amorphous Si61Mo27B12 oxide by ML-r2SCAN+rVV10 (remark: a learned potential made the glass) → energy of formation from the elements -2.70 eV atom⁻¹
Sc3CdO (space group Pm-3m), (111) surface by ML-r2SCAN+rVV10 → WF 4.19 eV
CuRuO3 (space group Im-3) by ML-r2SCAN+U → bare plasma frequency ωpl 2.52 eV
monoclinic Na2BeSiSe4(100) (space group C2, #5) by ML-DFT (r2SCAN) → r²SCAN adsorption energy of H 1.42 eV
orthorhombic LiCo2Al(011) (space group Imm2, #44) by ML-DFT (r2SCAN) → WF 3.27 eV
tetragonal NbCu3Sn4O10(110) (space group P-42m, #111) by ML-r2SCAN+rVV10 → WF 4.72 eV
Ta with Tl in solid solution (600 K) by ML-DFT (r2SCAN) → grain-boundary segregation free energy ΔG_seg -0.53 eV
Ca2LaNbO6 (space group R3), Sm on La's site, in the growth that favours it most by ML-r2SCAN with HSE06 band edges (remark: further charges may be stable) → defect formation enthalpy with the Fermi energy at midgap -0.03 eV
bilayer Ta3WSe8 by ML-r2SCAN+rVV10 (remark: this method failed a lab check) → work of separation 0.363 J/m2
CoLaCrTiO6 (space group Cm) by ML-r2SCAN, with HSE06's ε∞ → static εr 28.4
rhombohedral Sr2LuSbO6 (space group R-3, #148), substitutional Fe on the Sr site by ML-DD-RSH-CAM (remark: further charges may be stable) → charge-state transition level (0/-1) referenced to the VBM 5.62 eV
rhombohedral ZnSnF6 (01-12)/hexagonal MoTe2 (0001) by ML-r2SCAN+rVV10 with HSE06 band edges → VBM of ZnSnF6 relative to MoTe2 -5.90 eV
GaAs1−xSbx (x = 0.5625)/Hg0.1875Zn0.5Cd0.3125Se, strained to GaAs (001) by ML-HSE06 + SOC (remark: this method failed a lab check) → VBM of GaAs0.4375Sb0.5625 relative to Hg0.1875Zn0.5Cd0.3125Se 1.23 eV
monoclinic Ba3CrFe2O8 (space group Cm, #8) by ML-r2SCAN+U → electron band mass 8.4 m_0
amorphous Si43Te57 by ML-r2SCAN+D3 (remark: a learned potential made the glass) → form. energy 0.02 eV atom⁻¹
amorphous Se-In-Co-As (21 at.% In, 16 at.% Co and 5 at.% As, balance Se) by ML-r2SCAN+rVV10 (remark: a learned potential made the glass) → energy of formation from the elements -0.45 eV atom⁻¹
interface between Nb5Sb4 and ZnO (0001) by ML-r2SCAN with HSE06 band edges (remark: this method failed a lab check) → barrier height ΦBn -0.59 eV
hexagonal Ca4V5 (space group P6_3/mmc, #194) by ML-DFT (r2SCAN) → bare plasma frequency ωpl 2.01 eV
interface between AuSb2 and O-terminated diamond (100) by ML-r2SCAN with HSE06 band edges (remark: this method failed a lab check) → barrier height ΦBn 2.78 eV
cubic Sr2Ni2Ge2N (space group I-43m, #217) by ML-DFT (r2SCAN) → bulk resistivity at room temperature 42.6 micro-ohm cm
trigonal Gd3CuTc2Mo (space group P3m1, #156) by ML-DFT (r2SCAN) → shear modulus of elasticity 30.1 GPa
Fm-3m Al(100) on R-3 BaSnF6(01-12) by ML-r2SCAN+rVV10 (remark: this method failed a lab check) → work of separation 0.53 J/m2
monoclinic IrRh2Te4 (space group C2/m, #12) by ML-DFT (r2SCAN) → bare plasma frequency ωpl 3.19 eV
tetragonal Co2Be3Al (space group P4/mmm, #123) by ML-DFT (r2SCAN) → B0 168 GPa
a-SiO2/a-HfO2 (oxide layer: 75% Po + 25% Be) by ML-DFT (r2SCAN) (remark: a learned potential made the glass; this method failed a lab check; the HfO2 is largely crystalline) → Vth shift -0.777 V
rhombohedral VW2Mo2 (space group R-3m, #166), paired W-on-Mo and Mo-on-W antisites, charge: 0 by ML-DFT (r2SCAN) → energy cost of swapping two nearby atoms 0.01 eV
VMn3 (space group Pm-3m) by ML-DFT (r2SCAN) → formation energy from the elements -0.10 eV atom⁻¹
trigonal Cs2PtC2 (10-10) grown on rhombohedral KErS2 (0001) by ML-r2SCAN+rVV10 (remark: this method failed a lab check) → work of separation 0.81 J/m2
interface between TiP and InAlP2 (110) by ML-r2SCAN with HSE06 band edges (remark: this method failed a lab check) → barrier height ΦBn 1.01 eV
Al2O3/largely disordered Zr3Cu interface by ML-DFT (r2SCAN) (remark: a learned potential made the glass; this method failed a lab check) → effective gate work function φm,eff 3.66 eV
orthorhombic HfGa3N4(201) (space group Cmmm, #65) by an ML model of the study of adsorption in HSE06+D4 (starting from r2SCAN's structures) → adsorption energy E_ads of OH calculated using HSE06 with the D4 dispersion correction -0.98 eV
interface between Li and 6H-SiC (0001) by ML-DFT (r2SCAN) → specific interfacial energy 1.21 J/m2